Rough figures, taken from calculations and perturbed at random

Hf0.5Zr0.5O2 in hafnia's polar orthorhombic form, with Hf and Zr in alternate (001) planes, La on Zr's site next to La on Zr's site
functional: approximate HSE06
remark: La_Zr–La_Zr(+1) has rearranged away from the named sites; the host may rearrange around La_Zr–La_Zr(+1); a lower state of La_Zr–La_Zr(+1) may be missing; La_Zr–La_Zr(0) has rearranged away from the named sites; the host may rearrange around La_Zr–La_Zr(0)
+1/0 charge-state transition energy above the VBM: 0.86 eV